Machine-learning estimates, not calculations

* Ti(0001) on TiSi2(111) (C49 structure): estimated r2SCAN+rVV10 (remark: this method has passed no lab check, and failed one on pairs that react) work of separation 4.3 J/m²
* Mg (10-10) (P6<sub>3</sub>/mmc)/VIr<sub>3</sub> (111) (Pm-3m): estimated r2SCAN+rVV10 work of separation 3.2 J/m²
* Cu<sub>2</sub>CdSnTe<sub>4</sub> (101) (I-42m)/BiI<sub>3</sub> (01-12) (R-3): estimated r2SCAN+rVV10 work of separation 0.4 J/m²
* SrHg (100) (Pm-3m)/TaB<sub>2</sub> (10-11) (P6/mmm): estimated r2SCAN+rVV10 work of separation 1.9 J/m²
* HfRu (110) (Pm-3m)/ZrGeTe<sub>4</sub> (010) (Cmc2<sub>1</sub>): estimated r2SCAN+rVV10 (remark: this method failed a lab check: work of separation) work of separation 1.8 J/m²
* Ir(001) on BaO(110) (rock salt structure): estimated r2SCAN+rVV10 (remark: this method failed a lab check: a work of adhesion's change between two substrates) work of separation 1.6 J/m²
* TiTc (110) (Pm-3m)/ScB<sub>12</sub> (110) (Fm-3m): estimated r2SCAN+rVV10 work of separation 5.5 J/m²
* Cd (0001) in contact with corundum-structured Al<sub>2</sub>O<sub>3</sub> (0001): estimated r2SCAN+rVV10 (remark: this method failed a lab check: a work of adhesion's change between two substrates) work of separation 0.6 J/m²
* Pm-3m VRh3(110) on I4/mcm TiSb2(101): estimated r2SCAN+rVV10 work of separation 3.6 J/m²
* I4/mmm VNi3(001) on I4/mmm TiAl3(001): estimated r2SCAN+rVV10 work of separation 4.7 J/m²
* P63/mmc TaS2(0001) on I4/m CsAgO(110): estimated r2SCAN+rVV10 (remark: this method failed a lab check: work of separation) work of separation 0.5 J/m²
* Nb<sub>5</sub>Ge<sub>3</sub> (211) (I4/mcm)/Hf<sub>2</sub>N<sub>2</sub>S (01-11) (P-3m1): estimated r2SCAN+rVV10 (remark: this method failed a lab check: work of separation) work of separation 1.9 J/m²
* RbO (001) (Immm)/KZnF<sub>3</sub> (100) (Pm-3m): estimated r2SCAN+rVV10 work of separation 0.4 J/m²
* Ni (111) (Fm-3m)/Hf<sub>2</sub>S (10-10) (P6<sub>3</sub>/mmc): estimated r2SCAN+rVV10 work of separation 3.2 J/m²
* Pnma CuSbS2(001) on I4/mmm Ba3In2O6(001): estimated r2SCAN+rVV10 work of separation 0.5 J/m²
* TiSe (10-10) (P6<sub>3</sub>/mmc)/ZrMo<sub>2</sub> (100) (Fd-3m): estimated r2SCAN+rVV10 work of separation 2.6 J/m²